Crystal, Space group, Functional, Predicted lowest direct bandgap [eV]
TiNp2HfRb3O11, "P1, No. 1", ML-r2SCAN, 1.1
B15H18C4Se2N3, "P1, No. 1", ML-r2SCAN+rVV10, 2.9
Ti3PtBr4Cl3, P3, ML-r2SCAN+U+rVV10, 1.1
Ti5Bi4Sr2O18, "Aea2, No. 41", ML-r2SCAN+rVV10, 2.9
BeLi2GeS4, "I-4, No. 82", ML-HSE06, 4.0
Ta6O19Te2, "P63/m, No. 176", ML-HSE06, 4.4
MnGdSbO6, "P2, No. 3", ML-r2SCAN+U+rVV10, 2.5
NaTlTh2Cl8, P2/m, ML-HSE06, 1.7
YRbTe2, "R-3m, No. 166", ML-HSE06, 3.0
Sc3InTe6, Cmc21, ML-HSE06, 1.3
TiAlAsO6, "P312, No. 149", ML-r2SCAN, 2.5
Mg2Si5O12, "P2/c, No. 13", ML-r2SCAN, 5.8